Output of a DFT surrogate for real and hypothetical materials

- orthorhombic Cs5K2Sc2Te2As5 (Cmmm): ML-hybrid DFT (HSE06) predicted band gap 1.61 eV
- CsBa2NpO5 (Immm): ML-hybrid DFT (HSE06) predicted band gap 2.96 eV
- orthorhombic cesium selenide (Cs2Se2) (Immm): ML-hybrid DFT (HSE06) predicted band gap 2.18 eV
- rhombohedral copper platinum selenide (Cu3Pt3Se8) (R-3m): ML-hybrid DFT (HSE06) predicted band gap 0.00 eV
- rhombohedral lithium dysprosium selenide (LiDySe2) (R-3m): ML-hybrid DFT (HSE06) (remark: 4f levels left out) predicted band gap 2.36 eV
- tetragonal Ta8Al4Zn3Co8Rh (P-4m2): ML-hybrid DFT (HSE06) predicted band gap 0.00 eV
- trigonal Nb3TeBr4Cl3 (P3m1): ML-DD-r²SCANH with spin-orbit coupling predicted band gap 1.80 eV
- monoclinic Ag2Zn2SiSeTe4 (C2): ML-G0W0 with spin-orbit coupling predicted band gap 1.51 eV
- trigonal Co4BP2RhSe12 (P-31m): ML-hybrid DFT (HSE06) predicted band gap 1.20 eV
- orthorhombic Ag3SbSe4 (Pmn2_1): ML-hybrid DFT (HSE06) predicted band gap 0.67 eV
- monoclinic SnS2Br2O2 (Cm): ML-hybrid DFT (HSE06) predicted band gap 2.67 eV
- monoclinic lithium osmium oxide (Li2OsO3) (C2/m): ML-hybrid DFT (HSE06) predicted band gap 1.59 eV
- orthorhombic zirconium rhodium oxide (Zr2Rh2O7) (Cmmm): ML-hybrid DFT (HSE06) predicted band gap 1.94 eV
- monoclinic cesium copper nickel oxide (Cs3CuNi2O6) (P2): ML-GW (G₀W₀@HSE06) predicted band gap 2.99 eV
- trigonal europium tantalum oxide (Eu5Ta4O15) (P-3m1): ML-hybrid DFT (HSE06) predicted band gap 1.18 eV
- triclinic beryllium iron bromide (BeFe2Br8) (P1): ML-hybrid DFT (HSE06) predicted band gap 2.80 eV